Properties predicted by machine learning for possibly hypothetical materials (not calculations):

[ML-r2SCAN meta-GGA] La2IrGe3 (Pmm2): density of electronic states at ε_F = 0.471 per eV per atom
[ML-r2SCAN meta-GGA] La2Ga4Ni3Pt8Rh4 (Pmm2): bulk resistivity × electron mean free path = 20.6 ×10⁻¹⁶ Ω m²
[ML-r²SCAN+rVV10] KH2S3 (P1): vibrational Helmholtz energy A_vib at 200 K = 79.5 meV per atom
[ML-r2SCAN meta-GGA] Sn2Hg8GePt10 (P4/mmm): interband imaginary permittivity ε″ at 1 eV = 30.5
[ML-r²SCAN+rVV10] Y2MnTe (Amm2): universal anisotropy factor A_U = 0.45
[ML-r²SCAN with HSE06 band edges] ZrPd3/N-terminated diamond (001) metal-semiconductor junction (remark: this method failed a lab check): p-SBH = 1.92 eV
[ML-r2SCAN meta-GGA] Hf6Sc3Nb6SiB18 (Pmm2): elastic constant C13 = 104 GPa
[ML-r2SCAN meta-GGA] HfScPt22 (Amm2): plasma frequency along the direction where it is highest = 4.88 eV
[ML-r²SCAN+rVV10 shifted to the HSE06 gap] C12H8RuN2O4 (C2/c): real part of the complex refractive index at 589 nm = 2.04
[ML-r²SCAN+SOC] AlF3 (P63cm): valence-band spin splitting Δ_v = 0.04 meV
[ML-r²SCAN+rVV10] Ba5Cu5PoTe8S (Fmm2): vibrational Helmholtz energy A_vib at 200 K = -22.5 meV per atom
[ML-r2SCAN meta-GGA] CaCeIn2O6 (C2/m): hole density-of-states effective mass = 5.6 m_e